Please note that all values here are machine-learned estimates of the indicated method's results, not actual calculations or measurements. Some random noise has been added.

In this work, the segregation energy for S on the Si sublattice at the SiGe(001) face beneath a layer of C49-TiSi2 (remark: an idealized interface) at the ML-r2SCAN level is -3.8 eV.
When a vacancy with one B and three Se on neighbouring lattice sites in Si (Fd-3m) is treated with ML-HSE06, the full dissociation energy (cost of separating the cluster into a vacancy and individual dopants, all neutral) is 8.84 eV.
Turning to an interface between Mo3Si and SiGe(110) containing a single Cr interstitial (remark: an idealized interface), the ML-r2SCAN segregation energy (best interface site versus semiconductor bulk, negative values favour pile-up) amounts to about -2.56 eV.
[ML-HSE06] The binding energy (cost of moving the two defects far apart, all species neutral) for an empty Zr lattice site immediately neighbouring one Cu atom in place of a host Si atom in zircon, ZrSiO4 is 2.70 eV.
For a system consisting of a film of Sn(100) on Ga-ended 211 MAX-type Ti2GaC(0001) with 13.3 atoms of Cr per square nanometre at the interface (remark: not checked against measurements), the ML-r2SCAN relaxed interfacial work of separation is 2.7 J/m².
The predicted film-substrate work of separation (including relaxation, with the impurity remaining on the surface where it is more stable) for a film of Cr(110) on YSi(111) (CrB structure) with Cl at a dose of 4.8e14 cm^-2 at the interface (remark: this method has passed no lab check, and failed one on pairs that react), using ML-r2SCAN+rVV10, is about 1.5 J/m².
The entry for the interface between Rh(111) and tetragonal zirconia-type HfO2(001) containing H impurities at 1.0e15 cm⁻² (remark: this method failed a lab check: a work of adhesion's change between two substrates) records the ML-r2SCAN+rVV10 work of separation (relaxed separated slabs minus the joined interface, per unit area, with the impurity on its preferred side) as 0.45 J/m2.
Within the ML-r2SCAN+rVV10 approximation, the relaxed work of adhesion for Rh(111) in contact with PdCoO2(01-12) (delafossite structure) across an interface containing Mg at a dose of 8.7e14 cm^-2 (remark: this method has passed no lab check, and failed one on pairs that react) takes the value 2.2 J/m2.
System: the interface between Sc(0001) and VB(111) (CrB structure) containing a sheet density of 1.3e15 F atoms per cm² (remark: not checked against measurements); functional: ML-r2SCAN; work of separation: about 2.26 J/m².
Applied to a single As atom replacing Si at the Os/Si(111) interface (remark: an idealized interface), ML-r2SCAN gives the interface segregation energy (lowest-energy interface site minus semiconductor bulk site) as about -0.9 eV.
Result for the Mo(110)/rock salt-type ZrN(110) interface after the addition of H at a dose of 9.0e14 cm^-2 (remark: not checked against measurements), ML-r2SCAN level, work of separation after relaxation: 2.5 J/m².
What does ML-HSE06 give for the pair binding energy (energy of the isolated neutral defects minus that of the neutral pair) of La at a site normally held by Ge in the first coordination shell of a single Mo interstitial in germanium? 2.2 eV.
For a complex of one Cr atom in an interstitial position and the C_B substitutional defect at nearest-neighbour separation in BAs, ML-HSE06 gives the defect-pair binding energy (all species neutral, positive for attraction) as 0.67 eV.
The segregation energy per atom (most stable interface position minus a position inside the semiconductor) obtained with ML-r2SCAN for Sb on the Si sublattice at the boundary between Si3Ge(001) and a film of amorphous Al2O3 (remark: an idealized interface; a learned potential made the glass) is about -1.1 eV.
For the interfacial work of separation for Cr(110) on TiB(210) (FeB structure) with 0.50 ML of F where the two meet (remark: this method has passed no lab check, and failed one on pairs that react), the ML-r2SCAN+rVV10 value is 1.6 J/m².
The interface segregation energy (referenced to the dopant inside the semiconductor, negative if the best interface site attracts it) that ML-r2SCAN assigns to Cl at an interstitial site where PdTe meets Si(111) (remark: an idealized interface) is about -3.12 eV.
ML-r2SCAN dopant segregation energy (best interface site relative to the semiconductor interior, negative if the interface is preferred) for an extra B atom between lattice sites at the SiGe(001) face beneath a layer of Rh (remark: an idealized interface): about -4.2 eV.
In the ML-HSE06 description of the C4V complex in Si (Fd-3m), the total association energy (energy released when the vacancy and all dopants come together, all species neutral) is 2.6 eV.
